Surrogate-model predictions

## Fm-3m Pd(111) on I4/mcm W5Si3(101)
ML-estimated r²SCAN+rVV10 results
work of separation: 4.7 J/m²

## Pm-3m Pd3Sn(100) on R-3m PtCoO2(0001)
ML-estimated r²SCAN+rVV10 results
work of separation: 4.6 J/m²